Neural-network predictions (not calculations):

With ML-r²SCAN, we obtain for orthorhombic CaFe<sub>2</sub>Ga [Pmma] a plasma energy ħω_p of 3.91 eV.

Calculations on the (0001) rhombohedral Sc<sub>8</sub>Al<sub>5</sub> surface [R-3m] with ML-r²SCAN yield a workfunction of 3.27 eV.

Calculations on the (10-10) wadeite-type Rb<sub>2</sub>HfSi<sub>3</sub>O<sub>9</sub> surface with ML-r²SCAN yield an ionization potential (IP) of 6.13 eV.

Calculations on monoclinic NaLiYF<sub>5</sub> [P2<sub>1</sub>/c] with ML-r²SCAN (remark: without LO-TO splitting) yield an ω<sub>max</sub>(Γ) of 557 cm⁻¹.

Calculations on the monoclinic GdTaO<sub>4</sub> (010)/cubic LiCl (110) heterointerface with ML-r2SCAN+rVV10 with HSE06 band edges (remark: 4f levels left out) yield a valence-band offset (film minus the substrate) of -0.43 eV.

Calculations on rhombohedral Ho<sub>3</sub>CBi [R-3m] with ML-r2SCAN, quasi-harmonic to first order yield a r2SCAN-calculated average linear thermal expansivity at T = 300 K of 10.0 ppm/°C.

With ML-r²SCAN, we obtain for triclinic Na<sub>21</sub>PuIn<sub>7</sub>PoO<sub>25</sub> [P-1] a bulk modulus B of 85 GPa.

With ML-HSE06 + spin-orbit coupling, we obtain for the SiGe (Ge content 75%)/SiGe (Ge content 12.5%) heterojunction (substrate: Si<sub>0.25</sub>Ge<sub>0.75</sub>(001)) (remark: this method failed a lab check) a valence-band offset (first layer minus the second layer) of 0.34 eV.

With ML-r2SCAN+rVV10, we obtain for the (110) monoclinic BiP<sub>2</sub>O<sub>6</sub>F surface [P2<sub>1</sub>/c] an ionization potential (IP) of 7.84 eV.

Calculations on tetragonal TaPt<sub>4</sub>Zn<sub>4</sub> [I4/mmm] with ML-r²SCAN yield a predicted energy band gap of 0.00 eV.

With ML-HSE, we obtain for monoclinic ordered Cs<sub>2</sub>Te<sub>1.5</sub>S<sub>1.5</sub> [P2<sub>1</sub>] a predicted energy band gap of 1.74 eV.

With ML-r2SCAN+rVV10 with HSE06 band edges, we obtain for Fddd TiGe2(111) on Fm-3m SrF2(110) (remark: this method failed a lab check) a Schottky barrier to the conduction band of 3.79 eV.

Calculations on Li2BiTaO6 [R3] with ML-r2SCAN+rVV10 yield a rigidity modulus of 83 GPa.

Calculations on the (0001) rhombohedral YZnPO surface [R-3m] (from the bulk band edges) with ML-HSE yield an ionization potential (IP) of 4.47 eV.

Calculations on Sc(0001) on Pb-ended PbTiO3(100) (tetragonal perovskite structure) with ML-r2SCAN+rVV10 with HSE06 band edges yield a Schottky barrier to the conduction band of 0.48 eV.

With ML-r2SCAN+rVV10, we obtain for Ta<sub>0.64</sub>Zr<sub>0.24</sub>Al<sub>0.12</sub>O<sub>2.26</sub> glass (remark: a learned potential made the glass) a formation energy of -3.19 eV per atom.

With ML-r²SCAN, we obtain for amorphous Mg51Ta49 (remark: a learned potential made the glass) a formation energy of 0.28 eV per atom.

Calculations on V on Ti's site in Ba3Ti2O7 [Fmm2] with ML-HSE (remark: further charges may be stable) yield a trap level E<sub>t</sub> − E<sub>v</sub> (0/+1) of 1.99 eV.

Calculations on Mo with Sc in solid solution (900 K) with ML-r²SCAN yield a free energy change per solute atom on segregation from the bulk to grain boundaries of -0.47 eV.

With ML-r²SCAN, we obtain for the (100) surface of La2Ge2Co15 [I4mm] a workfunction of 3.79 eV.

With ML-r²SCAN, we obtain for LiCu2MgO2(SO4)2 [P1] a formation enthalpy of -1.56 eV per atom.

With ML-r²SCAN, we obtain for the dilute limit of Cu doping in cubic iron (Fe) [Im-3m] an enthalpy of solution from the pure element of 0.71 eV.

Calculations on monolayer PdS2 on Nb(110) with ML-r2SCAN+rVV10 with HSE06 band edges (remark: this method failed a lab check) yield a Schottky barrier to the conduction band of 1.27 eV.

With ML-r2SCAN+rVV10, we obtain for P6/mmm ZrB2(0001) on R-3m Cs2O(0001) (remark: this method failed a lab check) a work of separation (WoS) of 0.71 J m⁻².